Surrogate-model predictions for possibly hypothetical materials.

ML-r²SCAN run on Ir (iridium) [Fm-3m, #225], dilute La impurity finished: enthalpy of dissolution of the solute from its elemental form = 1.77 eV